Estimated by a model fitted to DFT

At the estimated r²SCAN+rVV10 level, P4/mmm BaNb4O6(001) on P63/mmc AgAlO2(10-10) (remark: this method failed a lab check: work of separation) shows a work of separation of 1 J/m².

According to estimated r²SCAN+rVV10, Li (110) on top of CuAl2-structured Ni2B (112) (remark: this method has passed no lab check, and failed one on pairs that react) has a work of separation of 2.8 J/m².

According to estimated r²SCAN+rVV10, TaN (10-10) [P-6m2] grown on LiZn (100) has a work of separation of 1.6 J/m².

At the estimated r²SCAN+rVV10 level, Zr3AlN (021) grown on HfB2 (10-11) shows a work of separation of 4 J/m².